Machine-learning estimates for known or invented materials (not simulated directly).

When SrCd(SeO3)2 [Pnma, no. 62] is calculated with ML-r2SCAN, the energy of formation is -1.6 eV per atom.
We ran ML-r2SCAN on MgAgAsO [P4/nmm, no. 129] and found that its energy of formation is -1.1 eV per atom.